Compound & Method & Remark & Mean coordination \\
\hline
a-Sb-Se-Te (38 at.% Se and 22 at.% Te, balance Sb) & ML-r²SCAN+rVV10 & a learned potential made the glass & 2.6 \\